# Approximate values from a learned model for materials that may not exist

crystal, space group, theory, onset of direct absorption at 10 per μm [eV]
SrCaTeSe, #186, ML-r²SCAN+rVV10 shifted to the HSE06 gap, 3.56
Li12UN6, #148, ML-r²SCAN shifted to the HSE06 gap, 3.44
Rb3MnSn2Br9, P-3m1, ML-r²SCAN+U+rVV10 shifted to the HSE06 gap, 2.97
VI2O3, #12, ML-r²SCAN+rVV10 shifted to the HSE06 gap, 2.49
BiCl, C2/m, ML-r²SCAN+rVV10 shifted to the HSE06 gap, 2.09
Tl5AgTe8, I-4, ML-r²SCAN shifted to the HSE06 gap + spin-orbit coupling, 1.03
tantalum oxide phosphate, #62, ML-r²SCAN shifted to the HSE06 gap, 5.21
Ba2CrHfO6, #139, ML-r²SCAN+U shifted to the HSE06 gap, 3.08
LiMgVF6, Cm, ML-r²SCAN+U shifted to the HSE06 gap, 7.62
Na7O2I3, #139, ML-r²SCAN shifted to the HSE06 gap, 5.00
LiKTl2Te4, I-4, ML-r²SCAN+rVV10 shifted to the HSE06 gap, 1.79
LiPdBO3, #2, ML-r²SCAN+U shifted to the HSE06 gap, 4.23
cubic double perovskite Sr2CrNbO6, -, ML-r²SCAN+U shifted to the HSE06 gap, 4.40
TiNbO4, #14, ML-r²SCAN+U shifted to the HSE06 gap, 2.17
MnHfZrO6, #102, ML-r²SCAN+U shifted to the HSE06 gap, 3.92
K2Ag(CO3)2, #12, ML-r²SCAN shifted to the HSE06 gap, 1.51
Ca5As2OS, #36, ML-r²SCAN shifted to the HSE06 gap, 2.71
Cu3PSe2S2, #42, ML-r²SCAN+rVV10 shifted to the HSE06 gap, 2.12
Fr5AgO2Te, #123, ML-r²SCAN+rVV10 shifted to the HSE06 gap, 3.46
BaAg2SnS4, #121, ML-r²SCAN+rVV10 shifted to the HSE06 gap, 3.13
cesium metatitanate, #64, ML-r²SCAN shifted to the HSE06 gap, 5.85
Cs4SnS4, I41/amd, ML-r²SCAN+rVV10 shifted to the HSE06 gap, 4.10
SrCoOS, Pca21, ML-r²SCAN shifted to the HSE06 gap, 3.65
V2OCl8, P2/c, ML-r²SCAN+rVV10 shifted to the HSE06 gap, 2.84